formula; symmetry; method; reflectivity at 650 nm [%]
hexagonal NdZrY; P63/mmc; ML-r2SCAN; 59